{"compound": "tetragonal ZnCN2(100) grown on rhombohedral CuGaO2(01-12)", "method": "ML-r2SCAN+rVV10 with HSE06 band edges", "valence band lineup (ZnCN2 measured from CuGaO2) [eV]": -1.27}
{"compound": "zircon-type HfSiO4(110) grown on rhombohedral RbTbS2(10-14), lattice match 2", "method": "ML-r2SCAN+rVV10 with HSE06 band edges", "remark": "4f levels left out", "valence band lineup (HfSiO4 measured from RbTbS2) [eV]": -3.33}
{"compound": "cubic BaO(100) grown on cubic InP(110)", "method": "ML-r2SCAN+rVV10 with HSE06 band edges", "valence band lineup (BaO measured from InP) [eV]": -1.01}
{"compound": "TiO2(101) [I4_1/amd] grown on monoclinic ZnSiO3(110)", "method": "ML-r2SCAN+rVV10 with HSE06 band edges", "valence band lineup (TiO2 measured from ZnSiO3) [eV]": 0.36}
{"compound": "cubic BP(111)A grown on cubic CoAl2O4(100)", "method": "ML-r2SCAN+rVV10 with HSE06 band edges", "valence band lineup (BP measured from CoAl2O4) [eV]": 1.85}
{"compound": "cubic ZnTe(100) grown on zinc-blende BN(110)", "method": "ML-r2SCAN+rVV10 with HSE06 band edges", "valence band lineup (ZnTe measured from BN) [eV]": 3.11}
{"compound": "Fm-3m LiF(100) on R-3c Al2O3(01-12), fit 2", "method": "ML-r2SCAN+rVV10 with HSE06 band edges", "valence band lineup (LiF measured from Al2O3) [eV]": -2.99}
{"compound": "Pm-3m SrTiO3(100) on P4/nmm SrHBr(001)", "method": "ML-r2SCAN+rVV10 with HSE06 band edges", "valence band lineup (SrTiO3 measured from SrHBr) [eV]": 0.66}
{"compound": "B1 CdO(100) grown on trigonal SnSe2(0001)", "method": "ML-r2SCAN+rVV10 with HSE06 band edges", "valence band lineup (CdO measured from SnSe2) [eV]": 0.27}
{"compound": "I4122 CdAs2(100) on P41212 SiO2(101)", "method": "ML-r2SCAN+rVV10 with HSE06 band edges", "valence band lineup (CdAs2 measured from SiO2) [eV]": 3.89}
{"compound": "hexagonal PbI2(0001) [4H polytype] grown on high-temperature BaGeO3(001)", "method": "ML-r2SCAN+rVV10 with HSE06 band edges", "valence band lineup (PbI2 measured from BaGeO3) [eV]": 0.24}
{"compound": "monoclinic SrNb2O6(011) grown on rhombohedral NaLuS2(10-14)", "method": "ML-r2SCAN+rVV10 with HSE06 band edges", "valence band lineup (SrNb2O6 measured from NaLuS2) [eV]": -2.16}
{"compound": "trigonal BaZnO2(10-10) grown on cubic SrTiO3(110)", "method": "ML-r2SCAN+rVV10 with HSE06 band edges", "valence band lineup (BaZnO2 measured from SrTiO3) [eV]": 0.21}
{"compound": "Fm-3m BaO(100) on P-3m1 SnSe2(0001)", "method": "ML-r2SCAN+rVV10 with HSE06 band edges", "valence band lineup (BaO measured from SnSe2) [eV]": 0.37}
{"compound": "tetragonal TbPO4(100) grown on trigonal HfSe2(0001)", "method": "ML-r2SCAN+rVV10 with HSE06 band edges", "remark": "4f levels left out", "valence band lineup (TbPO4 measured from HfSe2) [eV]": -2.79}
{"compound": "F-43m YNiBi(100) on I-42d SiO2(110)", "method": "ML-r2SCAN+rVV10 with HSE06 band edges", "valence band lineup (YNiBi measured from SiO2) [eV]": 5.43}